Within ML-DFT-r2SCAN, monoclinic NpTaO₄ (C2/c) is found to have a cohesive energy of 7.29 eV/atom.

Within ML-DFT-r2SCAN, cubic Pt₂K (Pa-3) is found to have a cohesive energy of 4.22 eV/atom.

KNa3Li6P8 (P2/m) was studied in ML-r2SCAN+rVV10, where its vibrational free energy (50 K) equals 45.1 meV/atom.

Within ML-DFT-r2SCAN, BiNb3(VO4)6 (R3) is found to have an elastic constant (C33) of 64 GPa.